Estimates, from a fitted model

For each compound: ML-estimated forbidden gap [eV]; ML-estimated Debye temperature [K]; ML-estimated formation enthalpy [eV/atom]
TiTe₀.₁₆S₁.₈₄ is 0.29 312 -1.40
MgMnZn₂S₅ is 2.49 318 -1.08
InSb0.86As0.14 is 0.13 210 -0.16
SrCuMo2S6 is 1.31 277 -1.04
Cs₄TbSiBr₃O₁₃ is 5.14 226 -1.49
NaSb₃PbS₆ is 1.56 198 -0.47
Na₃WIO₄ is 4.46 231 -2.09
Cs₂PTe₃ is 1.74 103 -0.76